Surrogate-model predictions

estimated HSE06 run on α-Al2O3, N interstitial in the first coordination shell of C on the Al sublattice finished: binding energy with pair and constituents neutral = 4.45 eV
ML-predicted HSE06 run on 4H-SiC, nearest-neighbor pair of a Si_C substitution and antimony in place of one silicon atom finished: energy released by the reaction Sb_Si(+1) + Si_C(0) → Sb_Si–Si_C(+1) = 0.16 eV
estimated HSE06 run on ferroelectric orthorhombic HfO2, F replacing an O atom next to Te in place of one O atom finished: binding energy associated with F_O(-1) + Te_O(0) → F_O–Te_O(-1) = 0.99 eV